These calculated values have been blurred a little, so none is exact.

Note that the approximate r2SCAN with HSE06 band edges hole barrier for the crystalline MoTa–a-Al<sub>2</sub>O<sub>3</sub> interface, with 7 interfacial O atoms per nm² (remark: a learned potential made the glass; doubtful) is 3.19 eV.
Density functional theory with approximate r2SCAN with HSE06 band edges puts the hole barrier for Bi on AlGaN2(0001) (remark: this method failed its lab check) at about 2.41 eV.
Approximate r2SCAN+rVV10 with HSE06 band edges hole barrier for single-layer MoSSe (Se side down) supported on PdTe<sub>2</sub> (remark: this method failed a lab check: a barrier's change between two contacts, against spectra): about 0.55 eV.
Note that the approximate r2SCAN+rVV10 with HSE06 band edges hole barrier for MoN (10-10) on a hexagonal CuAlO<sub>2</sub> (10-10) substrate (remark: this method failed a lab check: a barrier's change between two metals on one substrate) is about 2.4 eV.
For the crystalline TiZrN<sub>2</sub>–a-ZrO<sub>2</sub> interface (remark: a learned potential made the glass; doubtful), the approximate r2SCAN with HSE06 band edges hole barrier is about 4.89 eV.
Result for Ru2Si on Si(111), with segregated Sc (remark: this method failed its lab check), approximate r2SCAN with HSE06 band edges level, hole barrier: about 0.79 eV.
We consider P213 PtAl(100) on Pnma Mg2SiO4(010) (remark: this method failed a lab check: a barrier's change between two metals on one substrate), for which the approximate r2SCAN+rVV10 with HSE06 band edges hole barrier is about 4.62 eV.
When ErSb in contact with BeTe (001) (remark: this method failed a lab check: a barrier's change between two contacts on one III–V crystal; this method failed a lab check: a barrier's change between two nitrides or other such compounds on Si or Ge; 4f levels left out) is treated with approximate r2SCAN with HSE06 band edges, the hole barrier is about 0.47 eV.
Note that the approximate r2SCAN+rVV10 with HSE06 band edges hole barrier for HfTe<sub>2</sub> (0001) on a NaH (100) substrate (remark: this method failed a lab check: a barrier's change between two metals on one substrate) is about 0.9 eV.
The approximate r2SCAN with HSE06 band edges prediction for the hole barrier of the HfTa–a-ZrO<sub>2</sub> interface (remark: a learned potential made the glass; doubtful) is 4.0 eV.
Evaluating the hole barrier for the crystalline Cu<sub>3</sub>Mo–a-ZrO<sub>2</sub> interface, with 7 interfacial O atoms per nm² (remark: a learned potential made the glass; doubtful) with approximate r2SCAN with HSE06 band edges gives about 3.6 eV.
The entry for P4/nmm HfSiS(001) on F-43m ZnS(100) (remark: this method failed a lab check: a barrier's change between two metals on one substrate) records the approximate r2SCAN+rVV10 with HSE06 band edges hole barrier as 0.83 eV.
The approximate r2SCAN with HSE06 band edges value of the hole barrier for ZrCu<sub>5</sub> in contact with SiGe (110) (remark: this method failed its lab check) is about 0.44 eV.
